At the ML-r2SCAN with HSE06 band edges level, a PtPb4 contact on Si (001) (remark: this method failed a lab check) shows a Schottky barrier to the conduction band of 0.65 eV. At the ML-r2SCAN with HSE06 band edges level, a ScGa2 contact on AlN (0001) (remark: this method failed a lab check) shows a Schottky barrier to the conduction band of 2.57 eV. According to ML-r2SCAN with HSE06 band edges, TaCr2 on AlGaAs2(001) (remark: this method failed a lab check) has a Schottky barrier to the conduction band of 0.92 eV. According to ML-r2SCAN with HSE06 band edges, a FePt contact on N-terminated diamond (001) (remark: this method failed a lab check) has a Schottky barrier to the conduction band of 3.20 eV.